# Learned estimates of DFT results for materials that may not exist (not calculations)

At the ML-r²SCAN level, La2SeF4 (R-3m) shows a total (electronic + ionic) dielectric constant of 16.5. At the ML-r2SCAN+rVV10 with HSE06 band edges level, Fddd RuAl2(101) on I4/mmm Bi2O2Se(101) shows a VBM of RuAl$_{2}$ relative to Bi$_{2}$O$_{2}$Se of 1.81 eV. According to ML-r²SCAN, the LiSiSe$_{2}$ (001) surface (P2/m) has a VBM depth below vacuum of 4.66 eV. At the ML-r2SCAN+rVV10 level, calcium bismuth iodide (Ca$_{5}$Bi$_{2}$I$_{4}$) (P2/m) (remark: without LO-TO splitting) shows a top zone-centre optical mode of 224 cm^-1.